Approximate values from a learned model for real and hypothetical materials

| Compound | Space group | Functional | Reflectivity (633 nm) [%] |
|---|---|---|---|
| rhombohedral Sn3MnRu4 | #166 | ML-r²SCAN | 49.4 |